Estimates, from a fitted model

For each compound: ML-estimated energy gap [electron-volts]; ML-estimated melting point [K]
F10 Pt1 Y2: 3.50 989
potassium hexachloroplumbate: 2.96 671
CsGdAs1.94P0.06O7 (P21/c, #14): 4.80 1375
Tl0.92K0.08Cl3: 3.15 442
Ba1 O3: 3.66 1134
As3 Sb1 Sn2 Zn2: 0.53 966
CdSe0.9Te0.1: 1.61 1438
Ba6Se5S0.7Te0.3: 3.17 1978
Be1 Hg1 Se2: 1.71 1198
Mo2 O3 S1: 1.72 1683
ScNb2NO5: 2.52 1908
Ca0.99Bi0.01O (P63mc, #186): 6.33 2767
B0.99O0.01: 1.93 2297
Eu1 H1 S1: 1.85 1335
CuAs0.97Cr0.03S2: 1.49 789
Li2 O6 Sn1 W1: 3.79 1510